{"formula": "Sn16Al12Mg3La6Ca2Li", "sg": "R3m, no. 160", "xc": "ML-r2SCAN meta-GGA", "formation energy with spin-orbit coupling [eV/atom]": -0.5}